Rough figures, taken from calculations and perturbed at random.

Approximate r²SCAN (VASP, relaxed, k points: 3, spin orbit: False) shift in the Schottky barrier for electrons for In_Ge at film site 11 of the a-Ti0.50(Si,Ge)0.50/Si0.5Ge0.5 contact (wide sample 4, neighbors: 4 Ti, 2 Ge, 1 Si): about -0.1 eV.
Turning to S for Ge in the film (site 8, with 4 Ti and 2 Ge as neighbours) at a contact of amorphous Ti0.50(Si,Ge)0.50 on Si0.5Ge0.5, wide sample 3, the approximate HSE06 + SOC shift in the Schottky barrier for electrons amounts to about 0.02 eV.
If approximate HSE06 + SOC is used for Ga for Si in plane 1 (site 3, with 1 Ti and 3 Si as neighbours) at a contact of amorphous Ti0.33Si0.67 on Si, sample 4, the resulting shift in the Schottky barrier for electrons is 0.04 eV.
Modelling P_Si at the a-Co0.50Si0.50/Si contact (plane 3, site 3, 4 Si neighbours, sample 2) with approximate r²SCAN (VASP, relaxed, cells: 2), one finds that the shift in the Schottky barrier for electrons is -0.37 eV.
Property: shift in the Schottky barrier for electrons; system: P for Si in plane 1 (site 1, with 2 Ge and 2 Si as neighbours) at a contact of amorphous Ti0.33(Si,Ge)0.67 on Si0.5Ge0.5, sample 2; approximate HSE06 (VASP, unrelaxed, k points: 2) value: about -0.19 eV.
Approximate r²SCAN (VASP, relaxed) puts the shift in the Schottky barrier for electrons for the sulfur impurity replacing germanium at site 8, surrounded by 4 Ti and 2 Ge, inside the amorphous Ti0.50(Si,Ge)0.50 film contacting Si0.5Ge0.5 (wide sample 3) at 0.1 eV.
With the approximate r²SCAN (VASP, unrelaxed, cutoff ev: 450, datasets: semicore, spin orbit: False) functional, the shift in the Schottky barrier for electrons for antimony substituted for germanium on the film side of the interface between amorphous Ti0.33(Si,Ge)0.67 and the Si0.5Ge0.5 substrate (sample 2, site 1, surrounded by 1 Ti and 4 Ge) works out to about -0.25 eV.
Estimated shift in the Schottky barrier for electrons for As for Si in plane 1 (site 7, with 1 Ti and 3 Si as neighbours) at a contact of amorphous Ti0.50Si0.50 on Si, wide sample 5 (approximate HSE06 (VASP, unrelaxed)): about -0.27 eV.
The approximate r²SCAN (VASP, unrelaxed) value of the shift in the Schottky barrier for electrons for substitutional B on Si site 1 of plane 4, with 4 Si nearest neighbors, in wide sample 1 of an amorphous Ti0.50Si0.50 contact to Si is 0.26 eV.
The short answer is that the approximate r²SCAN (Ansatz, on VASP's structure, k points: 4) shift in the Schottky barrier for electrons for As for Si in plane 1 (site 3, with 6 Ti and 2 Si as neighbours) at a contact of amorphous Ti0.50Si0.50 on Si, sample 11 is about -0.02 eV.
The shift in the Schottky barrier for electrons obtained with approximate r²SCAN (VASP, relaxed) for B_Si at the a-Ti0.50Si0.50/Si contact (plane 3, site 2, 4 Si neighbours, sample 22) is about 0.7 eV.
Our approximate r²SCAN (VASP, relaxed) estimate of the shift in the Schottky barrier for electrons for B_Si at the a-Ti0.33Si0.67/Si contact (plane 5, site 4, 4 Si neighbours, sample 4) is 0.99 eV.
For arsenic incorporated interstitially in an amorphous Ti0.62(Si,Ge)0.38 film contacting Si0.5Ge0.5 (site 3 of sample 1, with 3 titanium, 3 germanium and 1 silicon neighbors), the approximate r²SCAN (VASP, relaxed) shift in the Schottky barrier for electrons is about 0.01 eV.
In this work, the shift in the Schottky barrier for electrons for P for Ge in the film (site 6, with 7 Ti, 1 Ge and 1 Si as neighbours) at a contact of amorphous Ti0.50(Si,Ge)0.50 on Si0.5Ge0.5, sample 4 at the approximate HSE06 (VASP, unrelaxed) level is about 0.13 eV.
The table lists the approximate HSE06 + SOC shift in the Schottky barrier for electrons for sample 3 of the Si/amorphous Ti0.50Si0.50 junction with Si replaced by Sb at site 4 of the film (neighbour shell of 7 Ti and 3 Si) as about 0.2 eV.
